Within ML-r²SCAN+rVV10, CsMnAs (space group P4/nmm) (remark: without LO-TO splitting) is found to have a highest Γ-point phonon frequency of 218 cm-1.
Within ML-r²SCAN+U, CoSnTa₂O₈ (space group Cmcm) (remark: without LO-TO splitting) is found to have a highest Γ-point phonon frequency of 868 cm-1.
Within ML-DFT (r2SCAN), CsNbOF₄ (space group C2) (remark: without LO-TO splitting) is found to have a highest Γ-point phonon frequency of 907 cm-1.
Within ML-r²SCAN+rVV10, Al₂(CO₄)₃ (space group R-3) (remark: without LO-TO splitting) is found to have a highest Γ-point phonon frequency of 1565 cm-1.
K2GeF6 (space group P-1) was studied in ML-DFT (r2SCAN) (remark: without LO-TO splitting), where its highest Γ-point phonon frequency equals 631 cm-1.
Ac₅Nb₂O₁₂ (space group C2/m) was studied in ML-DFT (r2SCAN) (remark: without LO-TO splitting), where its highest Γ-point phonon frequency equals 700 cm-1.
NiPt₅ (space group Cmmm) was studied in ML-DFT (r2SCAN) (remark: without LO-TO splitting), where its highest Γ-point phonon frequency equals 203 cm-1.
Sr₂Ca₃P₈N₈O₁₃ (space group P2₁/m) was studied in ML-DFT (r2SCAN) (remark: without LO-TO splitting), where its highest Γ-point phonon frequency equals 1285 cm-1.
Fe₃Co₄Ge₂ (space group P-3m1) was studied in ML-DFT (r2SCAN) (remark: without LO-TO splitting), where its highest Γ-point phonon frequency equals 281 cm-1.
HgZnGe2As3P (space group P1) was studied in ML-r²SCANh (remark: without LO-TO splitting), where its highest Γ-point phonon frequency equals 357 cm-1.
Mo₂O₃(PO₄)₂ (space group Pnma) was studied in ML-DFT (r2SCAN) (remark: without LO-TO splitting), where its highest Γ-point phonon frequency equals 1246 cm-1.
Within ML-r²SCAN+U, SrV₂(P₂O₇)₂ (space group P-1) (remark: without LO-TO splitting) is found to have a highest Γ-point phonon frequency of 1236 cm-1.
Ba₃LaMnCrO₈ (space group Cc) was studied in ML-r²SCAN+U (remark: without LO-TO splitting), where its highest Γ-point phonon frequency equals 698 cm-1.
Within ML-r²SCAN0, Sr₂SF₆ (space group P4₂/mnm) (remark: without LO-TO splitting) is found to have a highest Γ-point phonon frequency of 615 cm-1.
MgBe₂N₂ (space group I4/mmm) was studied in ML-DFT (r2SCAN) (remark: without LO-TO splitting), where its highest Γ-point phonon frequency equals 997 cm-1.
Within ML-r²SCAN+rVV10, Fe₂(N₃H₂O₆)₃·6H₂O (space group R32) (remark: without LO-TO splitting) is found to have a highest Γ-point phonon frequency of 3621 cm-1.
Within ML-r²SCAN+rVV10, AgMgGaSe₃ (space group I-42d) (remark: without LO-TO splitting) is found to have a highest Γ-point phonon frequency of 302 cm-1.
Within ML-DFT (r2SCAN), Y₄Sc₉In₃O₂₄ (space group Pcca) (remark: without LO-TO splitting) is found to have a highest Γ-point phonon frequency of 731 cm-1.
Within ML-DFT (r2SCAN), Rb3TaTe4 (space group Pnma) (remark: without LO-TO splitting) is found to have a highest Γ-point phonon frequency of 226 cm-1.
Within ML-r²SCAN+U, Zn₃CoMo₃O₁₄ (space group P-3m1) (remark: without LO-TO splitting) is found to have a highest Γ-point phonon frequency of 979 cm-1.
Within ML-PBEsol+U, Ba₅In₂Se₈ (space group Fmm2) (remark: without LO-TO splitting) is found to have a highest Γ-point phonon frequency of 225 cm-1.
Within ML-r²SCAN+U, KCr₃O₈ (space group R3) (remark: without LO-TO splitting) is found to have a highest Γ-point phonon frequency of 1021 cm-1.
Within ML-DFT (r2SCAN), PrHf₂F₁₁ (space group Ibam) (remark: without LO-TO splitting) is found to have a highest Γ-point phonon frequency of 659 cm-1.
Mg2V3O8 (space group C2/m) was studied in ML-r²SCAN+U (remark: without LO-TO splitting), where its highest Γ-point phonon frequency equals 744 cm-1.